ML-r2SCAN gives the (10-1) surface of Th5Fe2 (C2/c) a surface energy of 1.2 J/m². ML-r2SCAN predicts that the (001) surface plane of CuTa4C (Cm, no. 8) has a surface energy of 2.7 J/m². ML-HSE06 predicts that SnZnMgO4 (P4322, no. 95) has an electronic permittivity of 3.5. ML-r2SCAN predicts that the (2-10) surface plane of Sc2NiO5 (P-1, no. 2) has a surface energy of 1.1 J/m². ML-r2SCAN predicts that GaYAu2 (Fm-3m, no. 225) has an estimated band gap of 0.0 eV. ML-r2SCAN predicts that RaCuC2O6 (P-1, no. 2) has a shear modulus of 22 GPa. ML-r2SCAN predicts that Y3B2Ga3O12 (Ia-3d, no. 230) has a shear modulus of 96 GPa. ML-r2SCAN+rVV10 gives a ruthenium(0001) contact to 1L-InSe a unrelaxed work of separation of 1.5 J/m². ML-r2SCAN gives Ba2SrCaZr4O12 (Cmmm) a static permittivity of 59. ML-r2SCAN with hybrid band edges predicts that amorphous Sc0.9Si0.1O1.55 in contact with 1L-MoSe2 (remark: a learned potential made the glass; this method failed a lab check) has an electron barrier of 2.4 eV. ML-r2SCAN+rVV10 with HSE06 band edges gives an orthorhombic dinickel silicide (101)/orthorhombic Y3TaO7(010) stack, coincidence cell 3 (remark: this method failed a lab check) an electron barrier of 2.0 eV. ML-r2SCAN predicts that amorphous Ga oxynitride with 12% N (remark: a learned potential made the glass) has an estimated gap with tail states of 2.7 eV. ML-r2SCAN gives Ga4Th (Cmcm, no. 63) a resistivity at 300 K of 31 μΩ cm. ML-r2SCAN+U predicts that Ni2Fe3TaP6O24 (R3, no. 146) has a shear modulus of 59 GPa. ML-r2SCAN with HSE06's shift predicts that amorphous Ge18Se40Te42 (remark: a learned potential made the glass; this method failed a lab check) has an estimated Tauc gap of 1.0 eV. ML-r2SCAN+rVV10 predicts that aluminum(001) bonded to silica(110) (rutile structure) (remark: this method failed a lab check) has a work of separation of 0.9 J/m². ML-HSE06 predicts that GaInZnSe4 (Fd-3m, no. 227) has an electronic permittivity of 7.8. ML-HSE06 predicts that the (110) surface plane of Ni4Al4O19As4 (P1, no. 1) (from the bulk band edges) has an ionization potential of 7.9 eV. ML-r2SCAN gives the (012) surface plane of AlPd4Ti3 (Pmma, no. 51) a work function of 4.2 eV. ML-HSE06 predicts that Ta12BaS16 (Cm, no. 8) has an estimated band gap of 0.0 eV. ML-r2SCAN gives Hg2Sc9N7O4 (Cm, no. 8) a mean linear thermal expansion at 300 K of 8 ppm/K. ML-r2SCAN with HSE06 band edges gives AuPb3 on α-Ga2O3(0001) (remark: this method failed a lab check) an electron barrier of 1.5 eV. ML-r2SCAN predicts that RuFeLaP2 (I-4m2, no. 119) has a plasma frequency of 3.1 eV. ML-r2SCAN gives the (210) surface plane of ZnNi2Ge (P4/mmm, no. 123) a surface energy of 1.3 J/m².